Machine-learning estimates, not calculations

formula & method & remark & result \\
\hline
P4/mmm BaNb4O6(001) on I4/mcm Hf2Si(001) & estimated r2SCAN+rVV10 & - & work of separation per unit area 2.92 J/m^2 \\
R-3m HgIn(11-20) on P63/mmc LaSeF(10-12) & estimated r2SCAN+rVV10 & this method failed a lab check: work of separation & work of separation per unit area 0.76 J/m^2 \\
I41/amd Sn(100) on Fm-3m LiBr(100) & estimated r2SCAN+rVV10 & this method failed a lab check: work of separation & work of separation per unit area 0.29 J/m^2 \\
I41/amd YSi2(001) on Fm-3m ScAs(100) & estimated r2SCAN+rVV10 & - & work of separation per unit area 1.15 J/m^2 \\
Pm-3m YPt3(100) on Pbcn AlTaO4(010) & estimated r2SCAN+rVV10 & this method failed a lab check: work of separation & work of separation per unit area 1.54 J/m^2 \\
I4/mmm Mn2Au(001)/I-42d copper gallium sulfide (103) & estimated r2SCAN+rVV10 & this method failed a lab check: work of separation & work of separation per unit area 2.19 J/m^2 \\
Pm-3m CoGa(110) on I41/amd Mg2NF(001) & estimated r2SCAN+rVV10 & this method failed a lab check: work of separation & work of separation per unit area 1.23 J/m^2 \\
P63/mmc Mg(10-11) on C2/m AlNbO4(110) & estimated r2SCAN+rVV10 & this method failed a lab check: work of separation & work of separation per unit area 1.38 J/m^2 \\
P63/mmc Zr2N2S(0001)/P-3m1 zirconium disulfide (0001) & estimated r2SCAN+rVV10 & - & work of separation per unit area 0.73 J/m^2 \\
I-42d silver gallium sulfide (101)/F-43m copper(I) iodide (100) & estimated r2SCAN+rVV10 & - & work of separation per unit area 0.45 J/m^2 \\
copper(111) on top of lithium phosphate (110) & estimated r2SCAN+rVV10 & this method failed a lab check: a work of adhesion's change between two substrates & interface separation energy 0.55 J/m^2 \\
I4/mmm lanthanum oxytelluride (101)/R-3m RbHoSe2(11-20) & estimated r2SCAN+rVV10 & - & work of separation per unit area 0.81 J/m^2 \\